Estimated by a model fitted to DFT

a BaSnF6(10-10) (R-3)/NaF(100) (Fm-3m) stack was studied in ML-predicted r2SCAN+rVV10, where its work of separation equals 0.3 J/m².
Within ML-predicted r2SCAN+rVV10, a Pt2Si(112) (I4/mmm)/Os(10-10) (P63/mmc) stack is found to have a work of separation of 4.1 J/m².
an AgCoO2(10-10) (P63/mmc)/AlInP2(100) (P-4m2) [zincblende (110)] stack was studied in ML-predicted r2SCAN+rVV10, where its work of separation equals 1.37 J/m².
Within ML-predicted r2SCAN+rVV10, Pnma LaBO3(101) on Pbca HfO2(001) is found to have a work of separation of 1.25 J/m².
Within ML-predicted r2SCAN+rVV10, a Zr5Te4(110) (I4/m)/SrHg(100) (Pm-3m) stack is found to have a work of separation of 1.05 J/m².
a Fe(110)/W5Si3-structured Mo5Si3(101) stack was studied in ML-predicted r2SCAN+rVV10 (remark: this method has passed no lab check, and failed one on pairs that react), where its work of separation equals 4.32 J/m².
Within ML-predicted r2SCAN+rVV10, a Zr5Si3(0001) (P63/mcm)/WC(10-11) (P-6m2) stack is found to have a work of separation of 4.13 J/m².
Pm-3m HoTl(111) on I4/mcm Ir3Si(101) was studied in ML-predicted r2SCAN+rVV10, where its work of separation equals 3.89 J/m².
Within ML-predicted r2SCAN+rVV10, a ScPd3(100) (Pm-3m)/IrO2(100) (P42/mnm) stack is found to have a work of separation of 3.91 J/m².
Within ML-predicted r2SCAN+rVV10, a CuInS2(101) (I-42d)/FeAs2(001) (Pnnm) stack is found to have a work of separation of 1.41 J/m².
Within ML-predicted r2SCAN+rVV10, a Ti5Si3(10-10) (P63/mcm)/RbLuSe2(0001) (R-3m) stack (remark: this method failed a lab check: work of separation) is found to have a work of separation of 0.45 J/m².
an AuBr(001) (P42/ncm)/Ge(111) (Fd-3m) stack was studied in ML-predicted r2SCAN+rVV10, where its work of separation equals 0.41 J/m².
Within ML-predicted r2SCAN+rVV10, a WSi2(110) (I4/mmm)/PdSb2(111) (Pa-3) stack is found to have a work of separation of 2.95 J/m².
Within ML-predicted r2SCAN+rVV10, an Y5Ge3(0001) (P63/mcm)/FeNi3(111) (Pm-3m) stack is found to have a work of separation of 2.98 J/m².
Within ML-predicted r2SCAN+rVV10, a Sr(111)/Si-terminated A15-structured V3Si(111) stack (remark: this method has passed no lab check, and failed one on pairs that react) is found to have a work of separation of 1.69 J/m².
Pm-3m ScAl3(111) on Fm-3m LaS(100) was studied in ML-predicted r2SCAN+rVV10, where its work of separation equals 1.31 J/m².
Within ML-predicted r2SCAN+rVV10, an AcH2(111) (Fm-3m)/Ir4Si5(100) (P21/m) stack is found to have a work of separation of 1.95 J/m².
a TiB(001) (Pnma)/BaS3(001) (P-421m) stack was studied in ML-predicted r2SCAN+rVV10 (remark: this method failed a lab check: work of separation), where its work of separation equals 2.96 J/m².
Within ML-predicted r2SCAN+rVV10, a Ti8C5(01-12) (R-3m)/Ti3InN(100) (Pm-3m) stack is found to have a work of separation of 4.69 J/m².
a Tm2O3(110) (Ia-3)/GdAlO3(001) (Pnma) stack was studied in ML-predicted r2SCAN+rVV10, where its work of separation equals 2.37 J/m².
Within ML-predicted r2SCAN+rVV10, a ZrNi3(10-10) (P63/mmc)/Bi3Se4(0001) (R-3m) stack is found to have a work of separation of 2.45 J/m².
Within ML-predicted r2SCAN+rVV10, a ScAs(100) (Fm-3m)/Cu2CdGeTe4(001) (I-42m) stack (remark: this method failed a lab check: work of separation) is found to have a work of separation of 0.67 J/m².
Within ML-predicted r2SCAN+rVV10, a V3Si(100) (Pm-3n)/Pb(111) (Fm-3m) stack is found to have a work of separation of 2.11 J/m².
Within ML-predicted r2SCAN+rVV10, a Sb(0001)/fluorite-structured BaF2(111) stack (remark: this method failed a lab check: a work of adhesion's change between two substrates) is found to have a work of separation of 0.23 J/m².